Machine-learning estimates, not calculations

Task: estimate the estimated r²SCAN+rVV10 result for a PdSi(101)/WSi2(001) stack.
Answer: work of separation 2.73 J/m²

Q: What does estimated r²SCAN+rVV10 give for a Fe(111)/LiTl(111) stack?
A: The work of separation is 2.2 J/m².

Task: estimate the estimated r²SCAN+rVV10 result for a ScB12(100)/Ti2AlC(0001) stack.
Answer: work of separation 5.09 J/m²

Task: estimate the estimated r²SCAN+rVV10 result for a SrSnO3(010)/PbZrO3(001) stack.
Answer: work of separation 2.66 J/m²

Q: What does estimated r²SCAN+rVV10 give for the Pd(001)/Zr-ended SrZrO3(010) (orthorhombic perovskite type) interface (remark: this method failed a lab check: a work of adhesion's change between two substrates)?
A: The work of separation is 1.46 J/m².

Task: estimate the estimated r²SCAN+rVV10 result for P-4m2 CdZnTe2(100) [zincblende (110)] on Fm-3m CaF2(110).
Answer: work of separation 0.26 J/m²

Q: What does estimated r²SCAN+rVV10 give for a CuSe2(010)/zinc-blende BN(110) stack (remark: this method failed a lab check: work of separation)?
A: The work of separation is 0.41 J/m².

Task: estimate the estimated r²SCAN+rVV10 result for a cubic TaN(100)/Li3As(0001) stack (remark: this method failed a lab check: work of separation).
Answer: work of separation 1.04 J/m²

Task: estimate the estimated r²SCAN+rVV10 result for the Mg(0001)/ZnF2(100) (rutile type) interface (remark: this method has passed no lab check, and failed one on pairs that react).
Answer: work of separation 1.3 J/m²

Q: What does estimated r²SCAN+rVV10 give for Fm-3m Ag(111) on I4/mmm Na4OI2(001) (remark: this method failed a lab check: work of separation)?
A: The work of separation is 0.38 J/m².

Task: estimate the estimated r²SCAN+rVV10 result for Pm-3m NiAl(110) on Cmce Ga(001).
Answer: work of separation 2.01 J/m²

Task: estimate the estimated r²SCAN+rVV10 result for I-42m NiSi3P4(102) on R-3 ZnPtF6(01-12).
Answer: work of separation 1.26 J/m²